Output of a DFT surrogate for possibly hypothetical materials (not first-principles results).

* HfMo6Nb5 (112) surface (P4/mmm): ML-r²SCAN vacuum work function 4.4 eV
* Ba2Ce4Co2O5S5 (I4/mcm): ML-r²SCAN formation energy from the elements -2.7 eV atom⁻¹
* orthorhombic perovskite strontium zirconium oxide (Pnma), Sr vacancy migration, ion charge: 2, path: the easiest: ML-r2SCAN on a learned potential's paths diffusion energy barrier 3.4 eV
* a-Si0.72Sr0.28O0.951N0.512: ML-r²SCAN (remark: a learned potential made the glass) form. energy -2.3 eV atom⁻¹
* Na6Pb6SSe6Te2 (P1): ML-r2SCAN+rVV10 bulk modulus B_0 37 GPa
* Au4GaZn3 (P-62m): ML-r²SCAN predicted band gap 0.0 eV
* cadmium cyanamide (01-12) surface (R-3m), from the bulk band edges: ML-r²SCAN IP 5.2 eV
* glassy magnesium aluminum titanium oxide (Mg0.56Al0.32Ti0.12O1.28): an ML model of a learned potential ρ_mass 3.1 g/cm³